ML estimates for real and hypothetical materials

compound	symmetry	system	theory	remark	ionization energy [eV]
(100)-oriented cubic Ho₂La₄S₃Se₆ surface	P2₁3	-	ML-r²SCAN+rVV10	4f levels left out	5.32
(001)-oriented monoclinic HPRbS₃ surface	P2₁/m	-	ML-r²SCAN+rVV10	-	5.35
(111)-oriented cubic Ca₃GeO₅ surface	Fm3̄c	-	ML-DFT (r2SCAN)	-	4.51
(101̄3)-oriented trigonal Au₆Br₈GdK₂Rb₉ surface	P3m1	-	ML-r²SCAN+rVV10	-	3.79
(010)-oriented orthorhombic H₄Si₂C₂OF₂ surface	Imm2	-	ML-r²SCAN+rVV10	-	5.97
(210)-oriented monoclinic BaO₄SiZn surface	Cm	-	ML-r²SCAN+U	-	5.92
Mg2Pt3O8	C2/m	(010) surface	ML-r²SCAN+rVV10	-	5.88
(112̄2)-oriented hexagonal BaO₉Pd₄ surface	P6̄c2	-	ML-DFT (r2SCAN)	-	5.51
(100)-oriented monoclinic CaN₃W surface	P2₁/c	-	ML-DFT (r2SCAN)	-	3.68
(101̄1)-oriented trigonal FrGaO₈S₂ surface	P3̄	-	ML-r²SCAN+rVV10	-	7.47
(111̄)-oriented monoclinic B₃S₁₀Tl₃ surface	C2	-	ML-r²SCAN+rVV10	-	5.29
(101̄2)-oriented hexagonal AsGa₃InSb₃ surface	P6₃mc	-	ML-DFT (r2SCAN)	-	4.78
(0001)-oriented rhombohedral FOY surface	R3̄m	-	ML-DFT (r2SCAN)	-	6.75
(100)-oriented monoclinic Hf₃K₂O₈ surface	P2₁/m	-	ML-DFT (r2SCAN)	-	3.40
(100)-oriented orthorhombic Cs₂Se₄SnSr surface	I222	-	ML-r²SCAN+rVV10	-	5.37
(100)-oriented orthorhombic Mg₃S₅Zn₂ surface	Pna2₁	-	ML-DFT (r2SCAN)	-	6.63
(010)-oriented orthorhombic AlGaO₅Si surface	Pnma	-	ML-DFT (r2SCAN)	-	8.34
(102)-oriented tetragonal AgHg₂InS₄ surface	I4̄2m	-	ML-DFT (r2SCAN)	-	5.85
(102)-oriented monoclinic BaLi₂O₈S₂ surface	P2₁/c	-	ML-DFT (r2SCAN)	-	6.69
(100)-oriented monoclinic CuLaSTe surface	P2₁/c	-	ML-r²SCAN+rVV10	-	4.99
(001)-oriented orthorhombic BaI₂ surface	Pbca	-	ML-DFT (r2SCAN)	-	6.19
(010)-oriented orthorhombic GeIn₂N₂O₂ surface	Pnma	-	ML-DFT (r2SCAN)	-	5.80
(001)-oriented monoclinic Ag₂DyS₄Sb surface	P2₁/m	-	ML-r²SCAN+D4	4f levels left out	5.33
(202̄1)-oriented trigonal Al₂Se₄Zn surface	P3̄m1	-	ML-DFT (r2SCAN)	-	5.24
(101̄)-oriented monoclinic As₃GaIn₂Te₂Zn₂ surface	C2	-	ML-r²SCAN+rVV10	-	5.24
(001)-oriented orthorhombic Cs₂S₄W surface	Pnma	-	ML-r²SCAN+rVV10	-	5.17
(321)-oriented tetragonal Ca₄MgSe₅ surface	I4/m	-	ML-DFT (r2SCAN)	-	5.05
Cs2In2PoTe2	P-1	(-232) surface	ML-DFT (r2SCAN)	-	4.13
(010)-oriented orthorhombic AlFeMnO₄ surface	Cmmm	-	ML-r²SCAN+U	-	5.36
Ga2GeTe	I-42d	(110) surface	ML-DFT (r2SCAN)	-	4.84
(010)-oriented orthorhombic CuSScSe₂Sr surface	Cmcm	-	ML-r²SCAN+rVV10	-	2.78
(100)-oriented triclinic As₂OS₂ surface	P1̄	-	ML-r²SCAN+rVV10	-	5.88